ML-r²SCAN predicts that Ba3Y on amorphous HfO2 (remark: a learned potential made the glass) has an unrelaxed work of separation of 2.71 J m-2. ML-r²SCAN+rVV10 with HSE06 band edges predicts that a LiGa(110) (Fd-3m)/GaAsO4(0001) (P3121) Schottky contact (remark: this method failed a lab check) has an n-SBH of 0.43 eV. ML-r²SCANh gives Zr4TiSn3O13 in R-3 a low-frequency dielectric constant of 23.2. ML-r²SCAN+rVV10 predicts that triclinic IrP2O5 in P1, no. 1 has a formation energy of -1.74 eV/atom. ML-r²SCAN gives tetragonal Ti2W3Cr4 in I4/mmm, no. 139 a bulk modulus B_0 of 208 GPa. ML-r²SCAN predicts that NaBaAlO3 in Cc has a predicted E_gap of 4.27 eV. ML-r²SCAN gives Pt and Zn on each other's sites in Y2ZnPtO6 in P21/c (charge: 0) a defect formation energy E_form of a closely spaced antisite pair of 1.51 eV. ML-r²SCAN predicts that orthorhombic Cu2ZnSnSe2S2 in Fmm2, no. 42 has an optical dielectric constant of 10.9. ML-r²SCAN gives Ni2RuZn in P4/mmm a plasma frequency of 5.31 eV. ML-r²SCAN+rVV10 gives a-Si0.47Al0.41Ca0.12O1.675 (remark: a learned potential made the glass) a Young's modulus of 84 GPa. ML-r²SCAN gives a neutral vacancy on the Hg sublattice in tetragonal Hg8In in I4/mmm, no. 139 (Hg-rich) a ΔE_f of 0.19 eV. ML-r²SCAN+U gives the monoclinic Li2MgMn(VO4)2(10-2) surface in P21/m, no. 11 a surface energy of 0.78 J m-2. ML-r²SCAN gives Rh alloyed with Hg (T = 750 K) a ΔG_seg at grain boundaries of -0.69 eV. ML-r²SCAN gives hexagonal Ti6RhIn2 in P-62m, no. 189 a plasma frequency of 1.93 eV. ML-GGA-PBEsol predicts that monoclinic BaSrCeZrO6 in P21, no. 4 has a bulk modulus B_0 of 135 GPa. ML-r²SCAN+rVV10 predicts that a-Zn0.45Ti0.29La0.14Zr0.12O1.48 (remark: a learned potential made the glass) has a material density of 5.28 g/cm^3. ML-r²SCAN predicts that WSc on amorphous ZrO2 (remark: a learned potential made the glass) has an unrelaxed work of separation of 4.40 J m-2. ML-r²SCAN gives the triclinic Ta48Si15N(100) surface in P1, no. 1 a surface energy of 2.79 J m-2. ML-r²SCAN gives the triclinic Cd2TiNbO5N(112) surface in P1, no. 1 a surface energy of 1.07 J m-2. ML-r²SCAN+rVV10 predicts that a neutral vacancy on the Sn sublattice in monoclinic Sn(SeO4)2 in C2/c, no. 15 (Sn-rich) has a ΔE_f of 10.29 eV. an ML model of the study of adsorption in HSE06 (starting from r²SCAN's structures) predicts that the orthorhombic La2PtSi3(113) surface in Fmmm, no. 69 has a CO adsorption energy (HSE06) of -1.27 eV. ML-r²SCAN+U predicts that monoclinic MgFePO4 in Pc, no. 7 has a bulk modulus B_0 of 75 GPa. ML-r²SCAN+rVV10 gives Cs4KCl5 in Immm a valence-band hole effective mass of 3.5 m_0. ML-r²SCAN+rVV10 gives RuSi(100) (P213) on a RuGa2(111) (Fddd) substrate (remark: this method failed a lab check) a work of separation W_sep of 3.37 J m-2. ML-r²SCAN gives tetragonal ScPt2Zn4 in P42/mnm, no. 136 a bulk modulus B_0 of 128 GPa. ML-r²SCAN with HSE06 band edges gives a Pb dopant on a Ge site in tetragonal ZnGeAs2 in I-42d, no. 122 (remark: further charges may be stable) a transition level ε(+1/0) measured from the VBM of 0.01 eV. ML-r²SCAN predicts that WGe2 in contact with BAs(001) has a specific interface energy γ_i of 1.33 J m-2. ML-r²SCAN+rVV10 gives amorphous aluminum silicon lanthanum hafnium oxynitride (Si/(Al+Si+La+Hf) = 0.32, La/(Al+Si+La+Hf) = 0.26, Hf/(Al+Si+La+Hf) = 0.1, N/(N+O) = 0.45) (remark: a learned potential made the glass) a material density of 4.86 g/cm^3. ML-r²SCAN gives orthorhombic Cu3Ni3Ir3Se8S4 in Imma, no. 74 a bulk modulus B_0 of 105 GPa. ML-r²SCAN+U+rVV10 predicts that the trigonal Pb2NiF6(11-21) surface in P-3, no. 147 has a surface energy of 0.56 J m-2. ML-r²SCAN+rVV10 with HSE06 band edges predicts that a MgF2(100) (P42/mnm)/WSe2(0001) (P63/mmc) heterostructure has a ΔE_v (MgF2 relative to WSe2) of -6.22 eV. ML-r²SCAN+rVV10 predicts that orthorhombic K4In3AlGe2P8 in I222, no. 23 has a bulk modulus B_0 of 35.9 GPa.